A fitted model's guesses for possibly hypothetical materials (not simulated directly)

ML-r2SCAN+D3 run on Te-As-Si glass (41 at.% As and 14 at.% Si, balance Te) (remark: a learned potential made the glass) finished: predicted gap without tail states = 1.18 eV
ML-HSE06 hybrid DFT run on silicon titanium scandium oxide glass (Si0.67Ti0.19Sc0.14O1.93) (remark: a learned potential made the glass) finished: predicted gap with tail states = 4.72 eV
ML-r2SCAN meta-GGA run on Ge-Ta-O glass (cation ratio Ge:Ta = 96:4) (remark: a learned potential made the glass) finished: predicted gap with tail states = 3.84 eV
ML-HSE06 hybrid DFT run on Se-Ga glass (11 at.% Ga, balance Se) (remark: a learned potential made the glass) finished: predicted gap without tail states = 1.93 eV
ML-HSE06 hybrid DFT run on Si-Sc-O glass (cation ratio Si:Sc = 92:8) (remark: a learned potential made the glass) finished: predicted gap with tail states = 6.19 eV
ML-r2SCAN+D3 run on S-Ge-Se glass (31 at.% Ge and 30 at.% Se, balance S) (remark: a learned potential made the glass) finished: predicted gap without tail states = 2.03 eV
ML-HSE06 hybrid DFT run on Te-Ge-As-Se glass (29 at.% Ge, 22 at.% As and 9 at.% Se, balance Te) (remark: a learned potential made the glass) finished: predicted gap without tail states = 1.40 eV
ML-r2SCAN meta-GGA run on Si-Ti-O glass (cation ratio Si:Ti = 69:31) (remark: a learned potential made the glass) finished: predicted gap with tail states = 3.50 eV
ML-r2SCAN meta-GGA run on amorphous Si71Y24Sc5 oxide (remark: a learned potential made the glass) finished: predicted gap with tail states = 4.70 eV
ML-r2SCAN+D3 run on amorphous Ge17Sc29As10S31Se13 (remark: a learned potential made the glass) finished: predicted gap without tail states = 2.06 eV
ML-r2SCAN meta-GGA run on ScSiON glass (25.7 at.% Sc, 12.7 at.% Si, 57.4 at.% O and 4.3 at.% N) (remark: a learned potential made the glass) finished: predicted gap with tail states = 3.69 eV
ML-HSE06 hybrid DFT run on amorphous Sc58Ta21As21 oxide (remark: a learned potential made the glass) finished: predicted gap with tail states = 4.91 eV